ML-r2SCAN+rVV10 predicts that BIn₂O₃F₃(101) surface (Pnma) has an E_vac − E_VBM of 7.59 eV.
ML-r2SCAN meta-GGA predicts that the (112) surface of KLa5S8 (I-4) has an E_vac − E_VBM of 5.16 eV.
ML-r2SCAN meta-GGA predicts that the (100) surface of BaB38N38 (P-1) has an E_vac − E_VBM of 3.89 eV.
ML-r2SCAN+U+rVV10 predicts that AlV₂InO₅(1̄11) surface (P1̄) has an E_vac − E_VBM of 4.05 eV.
ML-r2SCAN meta-GGA predicts that the (110) surface of Cs5Sb2V3O10F10 (Pc) has an E_vac − E_VBM of 5.87 eV.
ML-r2SCAN meta-GGA predicts that the (10-14) surface of MgFeO3 (R-3) has an E_vac − E_VBM of 6.37 eV.
ML-r2SCAN+rVV10 predicts that the (110) surface of Sn4TiS6 (F-43m) has an E_vac − E_VBM of 5.32 eV.
ML-r2SCAN+rVV10 predicts that Na₅BaTaP₄(331̄) surface (Cc) has an E_vac − E_VBM of 2.94 eV.
ML-r2SCAN meta-GGA predicts that Mg₂SiO₄(001) surface (P4/nmm) has an E_vac − E_VBM of 6.27 eV.
ML-r2SCAN meta-GGA gives BaGa₂O₄(001) surface (Pnma) an E_vac − E_VBM of 4.45 eV.
ML-r2SCAN meta-GGA predicts that CsNb₃Cr₂O₁₄(0001) surface (R3̄m) has an E_vac − E_VBM of 6.39 eV.
ML-r2SCAN+rVV10 gives the (10-14) surface of Rb3La3NpSe8 (R-3m) an E_vac − E_VBM of 4.45 eV.
ML-r2SCAN meta-GGA predicts that Ac₄Zn₃Ga₄O₁₅(100) surface (P2₁/c) has an E_vac − E_VBM of 5.42 eV.
ML-r2SCAN meta-GGA gives MgScCrSe₄(110) surface (Imma) an E_vac − E_VBM of 5.69 eV.
ML-r2SCAN+rVV10 predicts that CaSnSe₂(311̄) surface (C2/m) has an E_vac − E_VBM of 4.17 eV.
ML-r2SCAN+U predicts that the (01-12) surface of Mg3Nb6O11 (P-3m1) has an E_vac − E_VBM of 3.47 eV.
ML-r2SCAN+rVV10 predicts that SnOBrH(100) surface (C2/m) has an E_vac − E_VBM of 5.79 eV.
ML-r2SCAN+rVV10 gives K₂Pt₃Te₄(101) surface (Fmmm) an E_vac − E_VBM of 4.33 eV.
ML-GGA-PBEsol predicts that orthorhombic YCoO₃(121) surface has an E_vac − E_VBM of 5.48 eV.
ML-r2SCAN meta-GGA gives Cs₃TbSc₂O₆(001) surface (C2/m) (remark: 4f levels left out) an E_vac − E_VBM of 1.60 eV.
ML-r2SCAN meta-GGA gives RbK₂B₆O₁₀Br(010) surface (Cm) an E_vac − E_VBM of 5.94 eV.
ML-r2SCAN meta-GGA gives the (116) surface of NaCaYCdF8 (I-4m2) an E_vac − E_VBM of 8.39 eV.
ML-r2SCAN meta-GGA gives MgSnO₃(101̄1) surface (P6₃/mmc) an E_vac − E_VBM of 6.05 eV.
ML-r2SCAN+rVV10 gives BeSiAsP(102) surface (I2₁2₁2₁) an E_vac − E_VBM of 5.53 eV.
ML-r2SCAN meta-GGA predicts that NaMgCaGeN₃(100) surface (C2/c) has an E_vac − E_VBM of 2.99 eV.
ML-r2SCAN+U+rVV10 gives Ta₂MoO₆(101̄2) surface (P3̄1m) an E_vac − E_VBM of 4.73 eV.
ML-r2SCAN meta-GGA predicts that the (100) surface of RbCaTbWO6 (F-43m) (remark: 4f levels left out) has an E_vac − E_VBM of 4.51 eV.
ML-r2SCAN meta-GGA gives Na₃LaO₃(100) surface (I4̄3m) an E_vac − E_VBM of 3.27 eV.
ML-r2SCAN+rVV10 predicts that Ca₂NAt(101̄4) surface (R3̄m) has an E_vac − E_VBM of 3.97 eV.
ML-r2SCAN meta-GGA predicts that Li₂CdSiTe₄(001) surface (I4̄2m) has an E_vac − E_VBM of 4.64 eV.
ML-r2SCAN+U gives the (112) surface of NiSeO4 (Cmcm) an E_vac − E_VBM of 8.01 eV.
ML-r2SCAN meta-GGA predicts that antifluorite K₂Te(111) surface has an E_vac − E_VBM of 3.73 eV.